Machine-learned estimates follow: all values approximate what the named method would give, and none is a calculation or measurement. Some random noise has been added.

When a cluster of three C and one S substituted next to a vacancy in diamond cubic Si (Fd$\bar{3}$m, no. 227) is treated with ML-estimated HSE, the total binding energy (neutral cluster relative to all its separate neutral parts, positive if bound) is 4.8 eV.
For a complex of interstitial tungsten and substitutional iron in diamond cubic elemental silicon, the ML-estimated HSE E_b (neutral defects, energy released on pairing) is 2.3 eV.
Property: trap binding energy (last interstitial only, all species neutral, positive if trapped); system: a vacancy whose nearest neighbours include two In in diamond cubic Si (Fd-3m) with scandium at an interstitial site attached; ML-estimated HSE value: 1.99 eV.
Note on a F–Cu defect pair (F_i–Cu_i) in silicon-I: binding energy (positive if they attract) (between neutral defects) with ML-estimated HSE is about 0.6 eV.
At the ML-estimated HSE level, the association energy (neutral pair from neutral constituents, positive if bound) for the complex formed by a vanadium interstitial and a germanium vacancy defect in zinc-blende SiGe (atomically ordered alloy) is 2.9 eV.
The ML-estimated HSE result for the binding energy E_b (neutral defects, positive means attraction) of V(Ge)–Liᵢ in zinc blende SiGe (F4̄3m, ordered alloy structure) is 0.6 eV.
For the total cluster binding energy of the vacancy-centred Al3SiV cluster in diamond-cubic Ge (Fd-3m) (remark: all defects neutral), ML-estimated HSE yields 1.27 eV.
